CaPu<sub>2</sub>S<sub>4</sub>Y (space group P2/m, No. 10) was studied in ML-DFT-r2SCAN, where its elastic constant (C44) equals 66.5 GPa.
Within ML-r²SCAN+rVV10, LaMgZn<sub>2</sub> (space group P6<sub>3</sub>/mmc, No. 194) is found to have an elastic constant (C44) of 33.7 GPa.